Machine-learning estimates for possibly hypothetical materials (not simulated directly).

According to ML-r2SCAN+rVV10, PuRb2O2Cl4 (C2/m) has an effective mass (holes) of 5 m_0.
According to ML-r2SCAN+rVV10, GaInZnS4 (P21/m) has an effective mass (holes) of 0.9 m_0.